Estimates, from a fitted model

# ML-estimated energy gap [electron-volts]; ML-estimated shear modulus [gigapascals]
Pb0.99Ca0.01S | 0.42 30
EuHg3P3 | 0.75 24
SrCl2O7H2 | 7.6 14
scandium oxyiodide | 3.4 24
Na3Mo0.5W0.5ClO4 | 4.5 18
Rb2MoSe4 | 1.8 6.3
BaEu4In2As2O5 | 1.0 40
Ga$_2$BaSiSe$_6$ | 2.8 20
V$_2$Ba$_2$Se$_2$O$_{11}$ (P2$_1$/m, monoclinic) | 3.1 22
EuH2N0.95Cl0.05O5 | 3.4 21
Zn$_2$GeSe$_4$ | 2.1 25
AlLaCuS$_4$ | 2.3 32
Ga$_{0.9989}$Zn$_{0.0011}$N (P6$_3$mc, hexagonal) | 3.4 120
V$_{0.02}$Zr$_{0.98}$S$_2$ | 1.7 25
Cu$_2$LiH$_3$Se$_2$O$_{10}$ | 3.1 25
Be$_2$TiLa$_2$O$_7$ | 3.9 71
CuLiF$_3$ | 3.7 32
BaLi2Cl4 | 8.1 15
VRbK$_2$H$_6$ | 3.2 13
Ba$_{0.6}$Sr$_{0.4}$Si$_2$ | 1.2 33
BaCl$_2$F$_2$ | 4.0 11
FeN$_2$C$_2$S$_{1.98}$Ag$_{0.02}$ (C2/m, monoclinic) | 3.2 13
Pb$_2$Ce$_3$Se$_8$Br | 1.1 23
BaEu3Ga6Se13 | 2.2 20
Lu$_{0.23}$Yb$_{0.77}$VO$_4$ | 3.7 56
Ag$_{12}$TlAl$_3$Te$_{11}$ | 1.1 11
ZnPtGe2O7 | 2.8 59
Ba0.85Ca0.15Ti2O5 | 3.4 67
Ga$_{0.9}$Fe$_{0.1}$CuO$_2$ | 2.6 59
In$_{0.01}$B$_{12.99}$C$_2$ | 1.5 160
Cs2Cr3Cl11 | 2.5 9
SrYSi$_4$N$_{6.96}$S$_{0.04}$ | 4.7 110